At the ML model of the study of a defect (r2SCAN+rVV10, against HSE06's band edges) level, a Fe atom occupying an In lattice site in Cu2InSbS4 in No. 82 (remark: further charges may be stable) shows an E_f(defect) at EF = (EV + EC)/2 for the most favorable chemical potentials of 0.06 eV.
At the ML-DD-RSH-CAM level, a Sb atom occupying a Si lattice site in Mg2SiO4 in No. 62 (remark: further charges may be stable) shows a charge-state transition level (0/+1) referenced to the VBM of 5.74 eV.
According to ML-r2SCAN+rVV10, the Cr2PSe2 homobilayer (remark: this method failed a lab check) has an energy per unit area required to separate the layers of 0.366 J/m^2.
According to ML-r²SCAN, RuTl2Cs2O6 in No. 12 has an E_form of -1.16 eV per atom.
According to ML-HSE06, Bi8Sr8O23 in No. 107 has an estimated band gap of 0.00 eV.
According to ML-r2SCAN+rVV10 with HSE06 band edges, the TaN(100)–SnSe2 monolayer interface (remark: this method failed a lab check) has an electron Schottky barrier of 0.06 eV.
At the ML-r²SCAN level, the Cd–Ta antisite pair in Ta2CdSr3O9 in No. 5 (charge: 0) shows an E_f (close antisite pair) of 1.52 eV.
At the ML-r²SCAN level, Zr4RuCu3 in P4/mmm shows a K0 of 139 GPa.
According to ML-r2SCAN+rVV10, P-3m1 ZrSe2(0001) on P-3m1 La2O2Se(01-11) (remark: this method failed a lab check) has a work per unit area to separate the interface into two free surfaces of 0.42 J/m^2.
At the ML-HSE06+SOC level, the interface of AlGaSb (12.5% Al) with HgMgSe (43.75% Hg), pseudomorphic on InP(110) (remark: this method failed a lab check) shows an Ev(Al0.125Ga0.875Sb) - Ev(Hg0.4375Mg0.5625Se) of 1.68 eV.
At the ML-r²SCAN level, the (1 1 0) facet of Er2Ge2O7 in No. 227 (remark: 4f levels left out) shows a valence band maximum below the vacuum level of 5.57 eV.
According to ML-r2SCAN+rVV10 with HSE06 band edges, the Mo(111)–GaS monolayer interface (remark: this method failed a lab check) has an electron Schottky barrier of 1.00 eV.
At the ML model of a learned potential level, glassy Ge3Si9Te30Se58 (at.%) shows a density (d) of 4.40 g cm⁻³.
At the ML-r²SCAN level, a neutral vacancy on the O sublattice in Na4SeO5 in No. 15 (oxygen chemical potential at its upper limit) shows an energy of formation of 1.81 eV.
According to ML-r2SCAN+D3, amorphous As17Ge24S59 (remark: a learned potential made the glass) has an estimated electronic band gap ignoring tail states of 2.14 eV.
At the ML-HSE06 level, CuCsS in No. 63 shows an estimated band gap of 2.59 eV.
According to ML-r2SCAN with HSE06 band edges, the Se self-interstitial in Sr2SeF2 in No. 139 (at the chemical potential limit most favorable to the defect) (remark: further charges may be stable) has a defect formation enthalpy with the Fermi energy at midgap of 2.15 eV.
According to an ML model of the study of adsorption in HSE06+D4 (starting from r2SCAN's structures), the (0 1 0) facet of Sn4RhSr in No. 63 has an adsorption energy ΔE_S calculated with HSE06+D4 of -0.98 eV.
At the ML-r²SCAN level, the (21-30) facet of Mn2Zr3Ge3 in No. 189 shows a γ_surf of 1.72 J/m^2.
According to ML-r2SCAN, quasi-harmonic to first order, Be2SiO4 in Pc has a r²SCAN orientation-averaged coefficient of linear thermal expansion at 300 K of 4.2 ppm/°C.
According to ML-r2SCAN+rVV10, glassy In41Sn5As16Te38 (at.%) (remark: a learned potential made the glass) has a Young's modulus of 33.6 GPa.
At the ML-r2SCAN+rVV10 level, amorphous Fe oxynitride with 47% N (remark: a learned potential made the glass) shows a Young's modulus of 117 GPa.
According to ML-r²SCAN, the (1 1 2) facet of Ga2AgSc3 in No. 123 has a γ_surf of 1.34 J/m^2.
According to ML-r2SCAN+rVV10, glassy Hf66La20H14 (at.%, ρ = 1.985 g/cm³) (remark: a learned potential made the glass) has a formation energy relative to the pure elements of 0.04 eV per atom.